Surrogate-model predictions

Q: What does ML-HSE06 give for a single Ta atom replacing Al adjacent to one W atom in place of a host Al atom in w-AlN (remark: shallow levels aren't counted)?
A: The energy of the +2/+1 transition below the conduction band bottom is 2.41 eV.

Task: estimate the ML-estimated HSE06 result for P substituting for O in the first coordination shell of Cd at a site normally held by Sn in rutile SnO2 (remark: shallow levels aren't counted).
Answer: CBM-referenced depth of ε(-1/-2) 0.02 eV